Learned estimates of DFT results for possibly hypothetical materials (not simulated directly)

ML-r2SCAN+rVV10 gives amorphous Si52Mg29Ta15Pb4 oxide (remark: a learned potential made the glass) a dens. of 3.87 g cm⁻³.
ML-r2SCAN with HSE06 band edges gives Zn vacancy in BeZn2Si3As6 (space group Pna21) (remark: further charges may be stable) a (+1/0) defect level above the top of the valence band of 0.08 eV.
ML-r2SCAN meta-GGA predicts that SrSO3 (space group Pmmn) (remark: without LO-TO splitting) has a highest optical phonon frequency at Γ of 1002 1/cm.
ML-HSE06 + spin-orbit coupling gives the Ga0.9375Al0.0625N–In0.125Al0.8125Ga0.0625N heterointerface grown on Al0.1875Ga0.8125N(0001) (remark: this method failed a lab check) a valence-band offset (first layer minus the second layer) of 0.38 eV.
ML-r2SCAN with HSE06 band edges predicts that the HfGa3/O-terminated diamond(111) contact (remark: this method failed a lab check) has an n-type barrier height of 3.52 eV.
ML-r2SCAN+rVV10 predicts that amorphous Ge61Co39 oxide (remark: a learned potential made the glass) has a ΔE_form of -1.75 eV/atom.
ML-r2SCAN meta-GGA gives intermetallic Cd5Pb3 (space group #193) an average linear thermal expansion coefficient at 300 K of 23.5 ppm/K.
ML-r2SCAN+rVV10 predicts that the niobium selenide Nb5Se4 (space group #87) has a predicted electronic band gap of 0.00 eV.